ZnTaNbO6 (No. 60), at 300 K by ML-DFT (r2SCAN) → isotope-pure lattice thermal conductivity (LTC) 2.94 W/m·K
LiAg3In4Te8 (No. 81), temperature: 300 by ML-DFT (r2SCAN) → isotope-pure κph at T = 300 K, averaged over directions (BTE, r2SCAN) 1.60 W/m·K
LuBiMo2Br2O8 (No. 3), at 300 K by ML-DFT (r2SCAN) → isotope-pure lattice thermal conductivity (LTC) 1.02 W/m·K
HBe2GaO4 (No. 99), temperature: 300 by ML-DFT (r2SCAN) → isotope-pure κph at T = 300 K, averaged over directions (BTE, r2SCAN) 31.6 W/m·K
K2Na2HfO4 (C2/m), temperature: 300 by ML-DFT (r2SCAN) → isotope-pure κph at T = 300 K, averaged over directions (BTE, r2SCAN) 2.66 W/m·K
PaO2F (No. 9) by ML-DFT (r2SCAN) → isotope-pure κph at T = 300 K, averaged over directions (BTE, r2SCAN) 3.5 W/m·K
Cs2Lu2Ag14S11 (No. 85), at 300 K by ML-r²SCAN+rVV10 → isotope-pure lattice thermal conductivity (LTC) 0.38 W/m·K
Nb3VO10 (No. 14), at 300 K by ML-DFT (r2SCAN) → isotope-pure lattice thermal conductivity (LTC) 3.3 W/m·K